{"formula": "Ga impurity in W at T = 750 K", "xc": "ML-r2SCAN meta-GGA", "GB segregation free energy [eV]": -0.99}
{"formula": "Ta2Se/InGaP2(110)", "xc": "ML-r2SCAN meta-GGA", "areal energy density of the interface [J m-2]": 0.24}
{"formula": "K6 O7 Ti2", "sg": "P21/c", "xc": "ML-r2SCAN meta-GGA", "valence-band hole effective mass [mₑ]": 18.8}
{"formula": "Ca1 Cl6 K1 V1", "sg": "P212121", "xc": "ML-r²SCAN+U+rVV10", "valence-band hole effective mass [mₑ]": 14.3}
{"formula": "Li2 S4 Si1 Sn1", "sg": "I-42m", "xc": "ML-r2SCAN meta-GGA", "valence-band hole effective mass [mₑ]": 0.60}
{"formula": "strontium (Sr)", "sg": "Fm-3m", "case": "dilute limit of V doping", "xc": "ML-r2SCAN meta-GGA", "solution energy relative to the elemental solute [eV]": 1.57}
{"formula": "Ba2 Dy1 O6 Ta1", "sg": "I4/m", "case": "antisite barium on the tantalum sublattice, in the growth that favours it most", "xc": "ML-r²SCAN with HSE06 band edges", "remark": "further charges may be stable", "formation energy ΔE_f with the Fermi level at the center of the bandgap [eV]": 3.44}
{"formula": "La1 Se3 Y1", "sg": "Pmmn", "case": "native yttrium interstitial", "xc": "ML-r²SCAN with HSE06 band edges", "remark": "further charges may be stable", "ε(+/0) − E_v [eV]": 1.12}
{"formula": "non-crystalline Hf-In-Si-O-N (cation ratio Hf:In:Si = 61:24:15, N/(N+O) = 0.45)", "xc": "ML-r2SCAN meta-GGA", "remark": "a learned potential made the glass", "DC dielectric constant": 20.6}
{"formula": "Sr3BiN(110) (Pm-3m)/InGaSb2(100) (P-4m2) [zincblende (110)] heterointerface", "xc": "ML-r²SCAN+rVV10 with HSE06 band edges", "hole barrier from Sr3BiN into InGaSb2 [eV]": 0.13}
{"formula": "Cd1 Ge1 Mn1 O4", "sg": "Imma", "xc": "ML-HSE06 hybrid DFT", "estimated band gap [eV]": 1.32}
{"formula": "K3Rb3Ag2F12", "sg": "I-4m2", "xc": "ML-r2SCAN meta-GGA", "effective mass of electrons [mₑ]": 8.6}
{"formula": "NaRaSrGeN3", "sg": "C2/m", "case": "(110) surface", "xc": "ML-r2SCAN meta-GGA", "IP [eV]": 2.05}
{"formula": "non-crystalline Zn-Si-O-N (cation ratio Zn:Si = 86:14, N/(N+O) = 0.21)", "xc": "ML-r2SCAN meta-GGA", "remark": "a learned potential made the glass", "DC dielectric constant": 11.9}
{"formula": "Au1 Fe3 O6(10-10) surface", "sg": "R3", "xc": "ML-r2SCAN meta-GGA", "surface formation energy [J m-2]": 1.12}
{"formula": "junction between Si0.5625Ge0.3125Sn0.125 and In0.25Ga0.75As, strained to Si0.71875Ge0.28125 (001)", "xc": "ML-HSE06 with spin–orbit coupling", "remark": "this method failed a lab check", "hole barrier from Si0.5625Ge0.3125Sn0.125 into In0.25Ga0.75As [eV]": 0.18}